These calculated values have been blurred a little, so none is exact.

Within approximate r²SCAN+rVV10 with HSE06 band edges, the hole barrier from the lower sheet into the upper for a vertical Bi2Te2S/WSe2 heterostructure of monolayers (remark: this method failed a lab check: barrier for holes) comes to 0.26 eV.
Here the partition energy (inside Ge less inside Si) for bismuth substituted for germanium or silicon at the interface of Ge grown on Si(110) (1.59×10¹⁴ per cm²) is given by approximate HSE06 hybrid DFT as -0.11 eV.
In the approximate r²SCAN+rVV10 with HSE06 band edges description of a vertical CdBr2/WSi2N4 heterostructure of monolayers (remark: this method failed a lab check: barrier for holes), the hole barrier from the lower sheet into the upper is about 2.42 eV.
If you need the binding energy (positive if they attract) (Fermi level at the valence band's top) for As on Ga's site next to In on Ga's site in zinc-blende GaAs (F-43m), approximate HSE06 hybrid DFT gives 0.2 eV.
Method: approximate r²SCAN (VASP, on a learned potential's structure, coarse mesh); property: segregation energy per defect; structure: a Σ = 7 (123) boundary in Cu with C inserted into interstice 2; value: -0.72 eV.
Approximate r²SCAN (VASP, relaxed) | Se_Si at film site 2 (coordinated by 5 Ti and 2 Si) of the a-Ti0.50(Si,Ge)0.50/Si0.5Ge0.5 contact (sample 4) | shift of the electron barrier | about 0.06 eV
